These calculated values have been blurred a little, so none is exact

Calculations on Mg on Hf's site next to Sc on Hf's site in monoclinic HfO2 [P21/c] with approximate HSE yield an ε(-1/-3) − E_v of 1.76 eV.